Values estimated by a neural network for known or invented materials (not simulated directly)

- BaMn2F6 [P-31m]: ML-r²SCAN+U shifted to the HSE06 gap absorption threshold for vertical transitions at α = 10 μm⁻¹ 8.11 eV
- Li2TlNbO4 [I-42m]: ML-r²SCAN mh* (ab plane) 1.44 m0
- DyPd2Zn [Pnma]: ML-r²SCAN daylight transmission at 10 nm thickness 27.5 %
- cubic SrO(100)/orthorhombic GeAsSe(001) junction, fit 2: ML-r²SCAN+rVV10 shortest nearest-neighbor distance across the interface 3.29 Å